ML estimates for real and hypothetical materials

* Co2GaP (Cmmm): ML-DFT-r2SCAN bulk modulus B0 181 GPa
* NbO4V (110) (I4_1md), from the bulk band edges: ML-r2SCAN+U ionization potential (IP) 6.26 eV
* amorphous germanium-arsenic-tellurium (13 at.% Ge, 13 at.% As and 74 at.% Te): ML-DFT-HSE06 (remark: a learned potential made the glass) predicted Eg excluding tail states 1.27 eV
* amorphous La33.1B3.1Si3.1O60.6: ML-DFT-r2SCAN (remark: a learned potential made the glass) εs 23.7
* samarium hydroxysulfate (P4_12_12): ML-DFT-r2SCAN (remark: 4f levels left out) predicted energy band gap 6.29 eV
* amorphous Zr63P37 at 2.670 g/cm³: ML-DFT-r2SCAN (remark: a learned potential made the glass) εs 18.1
* largely disordered PbAl on amorphous ZrO2 with 4.5 O/nm² between them: ML-DFT-r2SCAN (remark: a learned potential made the glass) W_sep (unrelaxed) 3.30 J m-2
* a-HfO2/Nb3Lu interface: ML-DFT-r2SCAN (remark: a learned potential made the glass) W_sep (unrelaxed) 3.52 J m-2
* PPdSb (P2_1/c): ML-DFT-r2SCAN predicted energy band gap 0.00 eV
* PbZrO3/BiScO3 on Ba0.5Sr0.5HfO3(001): an ML model of a dielectric-dependent hybrid + SOC (remark: this method failed a lab check) VBM of PbZrO3 relative to BiScO3 0.16 eV
* amorphous germanium-arsenic-selenium (22 at.% Ge, 6 at.% As and 72 at.% Se): ML-r2SCAN+D3 (remark: a learned potential made the glass) predicted Eg excluding tail states 1.79 eV
* OPRhTm (103) (P4/nmm): ML-DFT-r2SCAN specific surface energy 1.16 J m-2
* film of Cu(111) on Mg-terminated aluminium diboride-type MgB2(0001): ML-r2SCAN+rVV10 (remark: this method failed a lab check) work of interfacial separation per unit area 2.89 J m-2
* amorphous Ti26.5Ta5.8O67.6: ML-r2SCAN with HSE06's shift (remark: a learned potential made the glass; this method failed a lab check) predicted Eg (Tauc) 4.07 eV
* a-HfO2/MoCo interface: ML-DFT-r2SCAN (remark: a learned potential made the glass) W_sep (unrelaxed) 2.68 J m-2
* a-Y0.7Ge0.3O1.35/GaN: ML-r2SCAN with hybrid band edges (remark: a learned potential made the glass; this method failed a lab check) CBM of Y0.7Ge0.3O1.35 relative to GaN 1.35 eV
* As3CsHf2O12 (R-3c): ML-evGW0 predicted energy band gap 8.04 eV
* a-Dy0.8Si0.2O1.37N0.15/GaN: ML-r2SCAN with hybrid band edges (remark: a learned potential made the glass; this method failed a lab check; 4f levels left out) CBM of Dy0.8Si0.2O1.37N0.15 relative to GaN 1.80 eV
* PdGe/BeTe(110) metal-semiconductor junction: ML-DFT-r2SCAN γ_int 1.05 J m-2
* amorphous Al32.4La7.6O60: ML-r2SCAN with HSE06's shift (remark: a learned potential made the glass; this method failed a lab check) predicted Eg (Tauc) 6.22 eV
* RbZnBrCl2 (Pnma): ML-r2SCAN+rVV10 modulus of elasticity in shear 7.6 GPa
* LiO5TiV (101) (Pnma): ML-DFT-r2SCAN ionization potential (IP) 7.15 eV
* a-Si0.8Hf0.2O2/1L WS2: ML-r2SCAN with hybrid band edges (remark: a learned potential made the glass; this method failed a lab check) CBM of Si0.8Hf0.2O2 relative to WS2 2.57 eV
* In4PdZn5 (Amm2): ML-DFT-r2SCAN ΔEf -0.11 eV per atom
* Cd(10-10)/1L PtTe2 junction: ML-r2SCAN+rVV10 with HSE06 band edges (remark: this method failed a lab check) barrier height ΦBn 0.66 eV
* amorphous Te26.5Bi3.7Si3.7O66: ML-r2SCAN with HSE06's shift (remark: a learned potential made the glass; this method failed a lab check) predicted Eg (Tauc) 3.64 eV
* Mn2Si5Ta4 (Ibam): ML-DFT-r2SCAN ħω_p 2.00 eV
* amorphous Co80P11Ta9: ML-DFT-r2SCAN (remark: a learned potential made the glass; the modulus is about 15% above a fully relaxed glass's) Young's modulus of elasticity 167 GPa
* MnFeIn2O6 (Pmmn): ML-r2SCAN+U ΔEf -1.87 eV per atom
* Pm-3n V3Sn(110) on P21/c BaO2H2(001): ML-r2SCAN+rVV10 with HSE06 band edges (remark: this method failed a lab check) barrier height ΦBn 1.47 eV
* interface of In0.1875Al0.125Ga0.6875As with Al0.5625Ga0.4375As0.8125Sb0.1875 (substrate: GaAs(001)): ML-HSE06 + SOC (remark: this method failed a lab check) VBM of In0.1875Al0.125Ga0.6875As relative to Al0.5625Ga0.4375As0.8125Sb0.1875 -0.03 eV
* BiCl6NaRb2 (Pmmm): ML-DFT-HSE06 predicted energy band gap 4.49 eV